Crystal & Symmetry & Case & Theory & Remark & Result \\
\hline
Pm-3m TmTl(111) on P-43m Cu3NbSe4(110) & - & - & ML-r2SCAN+rVV10 with HSE06 band edges & this method failed a lab check; 4f levels left out & barrier height Φ$_{Bn}$ 0.59 eV \\
NaSr$_8$BiTe$_4$S$_9$ & P$\bar{1}$ & (100) face & ML-r²SCAN & - & ionization energy 4.58 eV \\
V$_3$Fe$_3$Sn$_4$ & C2/m & - & ML-r²SCAN & - & ρ(300 K) 110 μΩ-cm \\
Y2Zn2Ru & I4/mmm & - & ML-r²SCAN & - & shear modulus μ 41.7 GPa \\
HfGe$_2$ (010) [Cmcm] on an InF$_3$ (01$\bar{1}$2) [R$\bar{3}$c] substrate, lattice match 4 & - & - & ML-r2SCAN+rVV10 with HSE06 band edges & this method failed a lab check & barrier height Φ$_{Bn}$ 0.33 eV \\
K2MgBr4 & Cmmm & (010) surface & ML-r2SCAN+rVV10 & - & surface energy σ 0.20 J/m^2 \\
InAlP (75% In)/Al$_{0.75}$Ga$_{0.25}$As$_{0.25}$Sb$_{0.75}$ heterojunction, coherently strained to (001)-oriented GaAs$_{0.875}$Sb$_{0.125}$ & - & - & ML-HSE06 + SOC & this method failed a lab check & ΔE$_v$ (first layer relative to the second layer) -1.10 eV \\
RhScO3 & P63/mmc & - & ML-r2SCAN+U & - & hole mass 2.56 m_e \\
RbCoTiS$_3$ & P2$_1$/m & iridium-on-sulfur substitution & ML-HSE & further charges may be stable & (0/−) charge transition level above the VBM 0.71 eV \\
bismuth arsenate (BiAsO$_4$) & I4$_1$/a & (100) face, from the bulk band edges & ML-r²SCAN & - & ionization energy 7.67 eV \\
Y$_3$MgAg$_2$ & P$\bar{3}$m1 & - & ML-r²SCAN & - & ρ(300 K) 52 μΩ-cm \\
Mg6AuSn2 & Immm & - & ML-r²SCAN & - & Drude plasma frequency 4.03 eV \\
crystalline Cd on amorphous HfSiO4 & - & - & ML-r²SCAN & a learned potential made the glass & ideal work of separation with unrelaxed surfaces 0.22 J/m^2 \\
In (101) on top of LaGaO$_3$ (100) (orthorhombic perovskite type) & - & - & ML-r2SCAN+rVV10 with HSE06 band edges & - & barrier height Φ$_{Bn}$ 1.69 eV \\
Lu$_3$Ta electrode on ZrO$_2$, with 4.5 interfacial O atoms per nm² & - & - & ML-r²SCAN & a learned potential made the glass & ideal work of separation with unrelaxed surfaces 4.68 J/m^2 \\
magnesium metasilicate (MgSiO$_3$) & P2$_1$/c & silicon self-interstitial & ML-r2SCAN with HSE06 band edges & further charges may be stable & (0/−) charge transition level above the VBM 5.36 eV \\
Gd$_2$CuMnS$_5$ & Cmc2$_1$ & neutral gadolinium vacancy, Gd-rich growth conditions & ML-r²SCAN & - & defect formation enthalpy ΔH$_f$ 7.11 eV \\
Lu2GaSb3Pt3 & F-43m & - & ML-HSE & - & estimated electronic band gap 0.00 eV \\
Na$_2$CdSiSe$_4$ & I$\bar{4}$2m & - & ML-HSE & - & electronic contribution to the dielectric constant 5.22 \\
Ba$_{12}$Y$_6$Ti$_2$Ag$_6$N$_9$ & Cmmm & (010) face & ML-r²SCAN & - & meta-GGA (r2SCAN) adsorption energy for *O -1.85 eV \\
Li$_3$Mg$_2$OsO$_6$ & C2/m & - & ML-r²SCAN & - & hole mass 4.4 m_e \\
Zn$_{16}$S$_{15}$ & I$\bar{4}$3m & (110) face & ML-r²SCAN & - & ionization energy 6.15 eV \\
Sm$_3$Si$_2$O$_6$Br$_5$ & C2/m & neutral samarium vacancy, Sm-rich growth conditions & ML-r²SCAN & - & defect formation enthalpy ΔH$_f$ 13.17 eV \\
lead zirconate (PbZrO$_3$) & I4/m & carriers: holes & ML-HSE06 with spin-orbit coupling where it matters, averaged at 300 K, over all directions & - & average hole effective mass (HSE06) 1.53 m_e \\